According to ML-r²SCAN, (Tl,Tc)O$_{x}$-inserted amorphous SiO$_{2}$/HfO$_{2}$ (inserted cations: 75% Tl, 25% Tc) (remark: a learned potential made the glass; this method failed a lab check; the HfO2 is largely crystalline) has a ΔV$_{th}$ of -0.95 V.